Rough figures, taken from calculations and perturbed at random

Crystal & Space group & System & Theory & Remark & Result \\
\hline
zinc-blende InP & F-43m & N on P's site next to a vacancy of In & approximate HSE06 hybrid DFT & N_P–v_In(+3) can rearrange into a lower defect; the host may rearrange around N_P–v_In(+3); N_P–v_In can rearrange into a lower defect; v_In(0) can rearrange into a lower defect; the host may rearrange around v_In(0); v_In can rearrange into a lower defect & E$_{bind}$ (E$_F$ at the VBM, isolated defects minus complex) 2.27 eV \\
diamond cubic Si & #227 & divacancy (V2) (Va$_\text{Si}$–Va$_\text{Si}$) & approximate HSE06 hybrid DFT & - & E$_{bind}$ ((Va$_\text{Si}$–Va$_\text{Si}$)$^{-}$ from Va$_\text{Si}^{-}$ + Va$_\text{Si}^{0}$, isolated defects minus complex) 2.09 eV \\
cubic ZnSe & - & complex formed by aluminum replacing zinc and a vacant zinc site (Al$_\text{Zn}$–Va$_\text{Zn}$) & approximate HSE06 hybrid DFT & - & E$_{bind}$ (neutral pair from neutral constituents, isolated defects minus complex) 2.56 eV \\
monoclinic ZrO2 & P21/c & F on O's site next to interstitial F & approximate HSE06 hybrid DFT & F_O–F_i can rearrange into a lower defect & ε(0/-) − E$_v$ 4.84 eV \\
m-HfO$_2$ & - & complex formed by calcium replacing hafnium and sulfur replacing oxygen (Ca$_\text{Hf}$–S$_\text{O}$) & approximate HSE06 hybrid DFT & - & E$_{bind}$ ((Ca$_\text{Hf}$–S$_\text{O}$)$^{2+}$ from Ca$_\text{Hf}^{2-}$ + S$_\text{O}^{4+}$, isolated defects minus complex) 2.65 eV \\
InGaZnO$_4$ & #10 & complex formed by silicon replacing gallium and fluorine at an interstitial site (Si$_\text{Ga}$–F$_\text{i}$), ordered alloy structure & approximate HSE06 hybrid DFT & Si_Ga–F_i can rearrange into a lower defect; F_i can rearrange into a lower defect & E$_{bind}$ ((Si$_\text{Ga}$–F$_\text{i}$)$^{+}$ from Si$_\text{Ga}^{+}$ + F$_\text{i}^{0}$, isolated defects minus complex) 0.24 eV \\
β-Ga2O3 & C2/m & Fe on Ga's site next to Sn on Ga's site & approximate HSE06 hybrid DFT & - & E$_{bind}$ (E$_F$ at the CBM, isolated defects minus complex) 0.42 eV \\
zinc-blende Si$_{0.5}$Ge$_{0.5}$ & #216 & complex formed by phosphorus replacing germanium and a vacant germanium site (P$_\text{Ge}$–Va$_\text{Ge}$), ordered alloy structure & approximate HSE06 hybrid DFT & P_Ge–v_Ge(+1) can rearrange into a lower defect; P_Ge–v_Ge(0) can rearrange into a lower defect; P_Ge–v_Ge can rearrange into a lower defect & ε(+/0) − E$_v$ 0.13 eV \\
h-BN & - & complex formed by carbon replacing nitrogen and hydrogen at an interstitial site (C$_\text{N}$–H$_\text{i}$) & approximate HSE06 hybrid DFT & C_N–H_i(-2) is lower with its parts further apart & E$_{bind}$ ((C$_\text{N}$–H$_\text{i}$)$^{2-}$ from C$_\text{N}^{-}$ + H$_\text{i}^{-}$, isolated defects minus complex) -0.74 eV \\
alpha-quartz SiO$_2$ & #154 & complex formed by aluminum replacing silicon and carbon replacing silicon (Al$_\text{Si}$–C$_\text{Si}$) & approximate HSE06 hybrid DFT & - & ε(+/0) − E$_v$ 0.36 eV \\
fluorite-type CaF$_2$ & - & Au$_\text{i}$ diffusion, q=-1 & approximate r2SCAN meta-GGA & In r2SCAN a form with the displaced host atom further from the guest, or the host further rearranged, lies up to 0.6 eV below the lowest compact form; The lowest form's or the saddle's largest moves, in the smaller cell and then in HSE06, add up to over 0.8 Å, so HSE06's value is less sure & energy barrier for migration within the (1 1 1) plane 0.17 eV \\
zinc-blende ZnTe & - & P$_\text{i}$ diffusion, q=-1 & approximate HSE06 hybrid DFT & The final single points moved r2SCAN's barrier by -0.15 eV, so it depends on the k-points, or on which electronic state a run finds & barrier to migration along, but not necessarily only along, [1 0 $\bar{1}$] 0.51 eV \\
3C-SiC & - & complex formed by boron replacing silicon and carbon on the silicon site (B$_\text{Si}$–C$_\text{Si}$) & approximate HSE06 hybrid DFT & - & E$_{bind}$ ((B$_\text{Si}$–C$_\text{Si}$)$^{+}$ from B$_\text{Si}^{+}$ + C$_\text{Si}^{0}$, isolated defects minus complex) 0.86 eV \\
bulk 2H-WSe$_2$ & - & He$_\text{i}$ diffusion, q=0 & approximate r2SCAN meta-GGA & - & energy barrier for migration within the (0 0 1) plane 1.1 eV \\
corundum Al$_2$O$_3$ & - & Zn$_\text{i}$ diffusion, q=+2 & approximate r2SCAN meta-GGA & - & energy barrier for three-dimensional migration 1.87 eV \\
wurtzite AlN & #186 & complex formed by lithium replacing aluminum and lithium replacing aluminum (Li$_\text{Al}$–Li$_\text{Al}$) & approximate HSE06 hybrid DFT & Li_Al–Li_Al can rearrange into a lower defect & E$_{bind}$ ((Li$_\text{Al}$–Li$_\text{Al}$)$^{2-}$ from Li$_\text{Al}^{-}$ + Li$_\text{Al}^{-}$, isolated defects minus complex) -0.39 eV \\
2H-MoS$_2$ & - & complex formed by carbon replacing sulfur and a vacant molybdenum site (C$_\text{S}$–Va$_\text{Mo}$) & approximate HSE06 hybrid DFT & C_S–v_Mo(-2) can rearrange into a lower defect; C_S–v_Mo can rearrange into a lower defect & E$_{bind}$ ((C$_\text{S}$–Va$_\text{Mo}$)$^{2-}$ from C$_\text{S}^{-}$ + Va$_\text{Mo}^{-}$, isolated defects minus complex) 1.34 eV \\
rutile GeO2 & P42/mnm & N on O's site next to interstitial H & approximate HSE06 hybrid DFT & - & E$_{bind}$ ((N$_\text{O}$–H$_\text{i}$)$^{+}$ from N$_\text{O}^{0}$ + H$_\text{i}^{+}$, isolated defects minus complex) -0.01 eV \\
wurtzite GaN & - & complex formed by sulfur replacing nitrogen and sulfur replacing nitrogen (S$_\text{N}$–S$_\text{N}$) & approximate HSE06 hybrid DFT & - & E$_{bind}$ (neutral pair from neutral constituents, isolated defects minus complex) -1.2 eV \\
ZnS & F-43m & P migration by the interstitial mechanism, zinc-blende, charge -1 & approximate r2SCAN meta-GGA & - & energy barrier for three-dimensional migration 0.91 eV \\
bixbyite In2O3 & Ia-3 & Zr on In's site next to a vacancy of In & approximate HSE06 hybrid DFT & - & E$_{bind}$ ((Zr$_\text{In}$–Va$_\text{In}$)$^{2-}$ from Zr$_\text{In}^{+}$ + Va$_\text{In}^{3-}$, isolated defects minus complex) 1.32 eV \\
beta-Si$_3$N$_4$ & - & complex formed by silicon on the nitrogen site and oxygen at an interstitial site (Si$_\text{N}$–O$_\text{i}$) & approximate HSE06 hybrid DFT & Si_N–O_i(+1) can rearrange into a lower defect; the host may rearrange around Si_N–O_i(+1); Si_N–O_i can rearrange into a lower defect & E$_{bind}$ ((Si$_\text{N}$–O$_\text{i}$)$^{+}$ from Si$_\text{N}^{+}$ + O$_\text{i}^{0}$, isolated defects minus complex) 2.32 eV \\
ZB GaAs & - & complex formed by indium replacing gallium and a vacant gallium site (In$_\text{Ga}$–Va$_\text{Ga}$) & approximate HSE06 hybrid DFT & In_Ga–v_Ga can rearrange into a lower defect & ε(-/2-) − E$_v$ -0.01 eV \\
HfSiO4 & I41/amd & B on Si's site next to Y on Hf's site & approximate HSE06 hybrid DFT & - & E$_{bind}$ ((B$_\text{Si}$–Y$_\text{Hf}$)$^{2-}$ from B$_\text{Si}^{-}$ + Y$_\text{Hf}^{-}$, isolated defects minus complex) -0.37 eV \\